Approximate values from a learned model (not first-principles results)

ML-r2SCAN+rVV10 run on rhombohedral CsKGa2Br8 in R-3, #148 finished: electron effective mass = 0.48 mₑ
ML-r2SCAN+rVV10 run on Sb (0001)/MoO2 (100) (remark: this method failed a lab check) finished: work of separation = 0.50 J/m2
ML-r2SCAN meta-GGA run on cubic Na6MgF8 in Fm-3m, #225 finished: hole effective mass = 13.9 mₑ
ML-r2SCAN+rVV10 with HSE06 band edges run on BiOCl (001) [P4/nmm]/CaMg2As2 (0001) [P-3m1] heterostructure, fit 2 finished: hole barrier from the film into the substrate = -3.90 eV
ML-r2SCAN meta-GGA run on SiGe (001)/LaNi3 interface finished: interface energy per unit area = -0.91 J/m2
ML-r2SCAN+rVV10 run on monoclinic BiGdO2F2(111) slab in P2/c, #13 finished: ionization energy = 5.97 eV
ML-r2SCAN meta-GGA run on cubic ZrAlZn6Co2Cu(110) slab in F-43m, #216 finished: electron work function = 4.37 eV
ML-r2SCAN+rVV10 with HSE06 band edges run on TiSb2 (101) [I4/mcm] on top of Ta3N5 (001) [Cmcm] (remark: this method failed a lab check) finished: electron Schottky barrier = 0.22 eV
ML-r2SCAN+U run on monoclinic BiZrSbO6 in C2/c, #15 finished: electron effective mass = 0.64 mₑ
ML-r2SCAN meta-GGA run on orthorhombic Sc3LaS6 in Cmc21, #36 finished: hole effective mass = 0.81 mₑ
ML-r2SCAN meta-GGA run on orthorhombic Sr8In3Sn3Ge2 in Amm2, #38 finished: E_f = -0.68 eV/atom
ML-r2SCAN meta-GGA run on amorphous silicon hafnium oxynitride (Si0.64Hf0.36O1.455N0.364) (remark: a learned potential made the glass) finished: zero-frequency dielectric constant = 8.9